Every entry in this file is a machine-learned estimate of what the listed functional would return, not a calculated or measured result. Some random noise has been added.

In the case of Na(110) bonded to corundum-type Al2O3(0001) with a sheet density of 6.1e14 Mn atoms per cm² in between (remark: not checked against measurements), the impurity-modified work of separation from surrogate r2SCAN is about 1.0 J/m2.
When the Ag(001)/polar orthorhombic hafnia-type ZrO2(100) stack with 3.9 Si atoms per square nanometre between the layers (remark: this method failed a lab check: a work of adhesion's change between two substrates) is treated with surrogate r2SCAN+rVV10, the relaxed interfacial work of separation is 1.0 J/m2.
Method: surrogate r2SCAN; property: work of separation (relaxed separated slabs minus the joined interface, per unit area, with the impurity on its preferred side); structure: a layer of Au(111) on a substrate of TaSi2(10-11) (C40 structure) with Cr impurities at 1.4e15 cm⁻² sandwiched between them (remark: not checked against measurements); value: 2.55 J/m².
The surrogate r2SCAN+rVV10 prediction for the work of separation after relaxation of AgMg(110) on W2B(101) (CuAl2 structure) with 4.1 atoms/nm² of S trapped beneath the film (remark: this method has passed no lab check, and failed one on pairs that react) is 1.7 J/m2.
For the Sn(100)-on-B-ended ZrB2(0001) (aluminium diboride structure) interface carrying 8.0 F atoms per square nanometre (remark: not checked against measurements), the separation energy per unit area (after relaxation, impurity kept on the side that minimizes the energy) expected from surrogate r2SCAN is 1.13 J/m².
When Au(001) bonded to rutile-type GeO2(100) with 7.9 atoms of S per square nanometre in between (remark: not checked against measurements) is treated with surrogate r2SCAN, the relaxed work of adhesion is 0.1 J/m2.
Our surrogate r2SCAN+rVV10 estimate of the relaxed separation energy per unit area for In(101) on ZrC(110) (rock salt structure) with S at 13.9 atoms per nm² trapped beneath the film (remark: this method has passed no lab check, and failed one on pairs that react) is 1.30 J/m2.
For Sn(100) on tugarinovite-type MoO2(-101) with an amount of H equivalent to 0.50 ML trapped beneath the film (remark: this method has passed no lab check, and failed one on pairs that react), the relaxed work of separation (impurity left on the energetically preferred surface) at the surrogate r2SCAN+rVV10 level of theory is 0.46 J/m².
If surrogate r2SCAN+rVV10 is used for the Rh(001)-on-quartz-type SiO2(0001) interface carrying Mg at a coverage of 0.80 ML (remark: this method failed a lab check: a work of adhesion's change between two substrates), the resulting work of separation (relaxed separated slabs minus the joined interface, per unit area, with the impurity on its preferred side) is 0.4 J/m2.
The interfacial work of separation (both surfaces relaxed, impurity retained by the one that binds it more strongly) obtained with surrogate r2SCAN for LaOBr(001) (matlockite structure) coated with Ag(111), with an amount of Mn equivalent to 0.33 ML at the boundary (remark: not checked against measurements) is about 0.5 J/m2.
Within surrogate r2SCAN+rVV10, the relaxed work of adhesion for anti-CdI2-type Ta2C(01-11) covered first with C at an areal density of 5.7 nm^-2 and then with TiN(001) (remark: this method has passed no lab check, and failed one on pairs that react) comes to about 1.8 J/m².
If you need the film-substrate work of separation (including relaxation, with the impurity remaining on the surface where it is more stable) for the In(101)/B-ended MgB2(0001) (aluminium diboride structure) interface after the addition of Zr at an areal density of 6.8 nm^-2 (remark: this method has passed no lab check, and failed one on pairs that react), surrogate r2SCAN+rVV10 gives about 2.6 J/m².
For reference, the surrogate r2SCAN+rVV10 relaxed separation work for the Co(0001)/molybdenum disilicide-type WSi2(001) stack with Cl impurities at 1.3e15 cm⁻² between the layers (remark: this method has passed no lab check, and failed one on pairs that react) is 2.29 J/m2.
Density functional theory with surrogate r2SCAN+rVV10 puts the interfacial work of separation (both surfaces relaxed, impurity retained by the one that binds it more strongly) for HfO2(001) (tetragonal zirconia structure) coated with Ta(110), with an amount of N equivalent to 0.90 ML at the boundary (remark: this method failed a lab check: a work of adhesion's change between two substrates) at 1.2 J/m2.
The predicted relaxed separation work (lower of the values for leaving the impurity on the film or on the substrate) for an overlayer of Pd(111) on baddeleyite-type ZrO2(-111) with C impurities at 1.3e15 cm⁻² at the buried interface (remark: this method failed a lab check: a work of adhesion's change between two substrates), using surrogate r2SCAN+rVV10, is about 0.9 J/m².
Property: separation energy per unit area (after relaxation, impurity kept on the side that minimizes the energy); system: a layer of Sn(100) on a substrate of β-silicon nitride-type Si3N4(0001) with a sheet density of 3.3e14 S atoms per cm² sandwiched between them (remark: not checked against measurements); surrogate r2SCAN value: about 0.5 J/m².
For Sb(0001) bonded to Ta-ended Ta2N(10-11) (ε-Fe2N structure) with N at 13.4 atoms per nm² in between (remark: not checked against measurements), the relaxed separation work expected from surrogate r2SCAN is 0.0 J/m2.
The surrogate r2SCAN+rVV10 functional places the work of separation after relaxation for the RuAl(110)/SrHfO3(001) (orthorhombic perovskite structure) interface after the addition of N impurities at 9.6e14 cm⁻² (remark: this method failed a lab check: a work of adhesion's change between two substrates) at 1.01 J/m2.
